Task: estimate the ML-DFT-r2SCAN result for Pb3O2F2 (P-43m).
Answer: electronic permittivity by r2SCAN 4.28

Q: What does ML-r2SCAN+U and HSE06 give for CoAl2TeO7 (P-1)?
A: The electronic permittivity is 3.66.